Machine-learning estimates, not calculations

Q: What does estimated r2SCAN+rVV10 give for V5Si3(110) [I4/mcm] on a Pd(111) [Fm-3m] substrate?
A: The interfacial work of separation is 5 J/m².

Task: estimate the estimated r2SCAN+rVV10 result for C2/c BiVO4(010) on P4/nmm BiOF(001).
Answer: interfacial work of separation 0.69 J/m²

Task: estimate the estimated r2SCAN+rVV10 result for NbGe2(10-11) [P6_222] on a Ni3Sn4(100) [C2/m] substrate.
Answer: interfacial work of separation 2.64 J/m²

Task: estimate the estimated r2SCAN+rVV10 result for Pt2Si(112) [I4/mmm] on a PdSi(011) [Pnma] substrate.
Answer: interfacial work of separation 2.73 J/m²

Q: What does estimated r2SCAN+rVV10 give for AlTi4N3(0001) [P6_3/mmc] on a Zr3AlN(010) [Cmcm] substrate?
A: The interfacial work of separation is 3.83 J/m².

Q: What does estimated r2SCAN+rVV10 give for Ta2Se(001) [P4/nmm] on a CaSe(100) [Fm-3m] substrate (remark: this method failed a lab check: work of separation)?
A: The interfacial work of separation is 0.39 J/m².

Q: What does estimated r2SCAN+rVV10 give for NbAu2(11-20) [P6/mmm] on an Ir3Si(110) [I4/mcm] substrate?
A: The interfacial work of separation is 4.91 J/m².

Q: What does estimated r2SCAN+rVV10 give for Tb(0001) [P6_3/mmc] on a Zr2N2S(0001) [P6_3/mmc] substrate (remark: this method failed a lab check: work of separation)?
A: The interfacial work of separation is 3.15 J/m².

Q: What does estimated r2SCAN+rVV10 give for P-62m Pd2Si(10-10) on I4/mcm CoSn2(100)?
A: The interfacial work of separation is 2.26 J/m².

Q: What does estimated r2SCAN+rVV10 give for DyH2(111) [Fm-3m] on an Os(10-11) [P6_3/mmc] substrate?
A: The interfacial work of separation is 3.46 J/m².

Task: estimate the estimated r2SCAN+rVV10 result for MoS2(0001) [P6_3/mmc] on a BAs(110) [F-43m] substrate.
Answer: interfacial work of separation 0.35 J/m²

Q: What does estimated r2SCAN+rVV10 give for MgTiO3(01-12) [R-3] on a NaMgF3(010) [Pnma] substrate?
A: The interfacial work of separation is 1.6 J/m².

Task: estimate the estimated r2SCAN+rVV10 result for Pnma CoB(001) on Pm-3m MgAg(110).
Answer: interfacial work of separation 2.93 J/m²

Task: estimate the estimated r2SCAN+rVV10 result for C(0001) [P6_3/mmc] on a NiSb(0001) [P6_3/mmc] substrate.
Answer: interfacial work of separation 1.21 J/m²

Q: What does estimated r2SCAN+rVV10 give for La(001) on BN(110) (zinc blende structure) (remark: this method failed its lab check)?
A: The interfacial work of separation is 1.73 J/m².

Q: What does estimated r2SCAN+rVV10 give for TiGa3(101) [I4/mmm] on a Bi(01-12) [R-3m] substrate?
A: The interfacial work of separation is 1.49 J/m².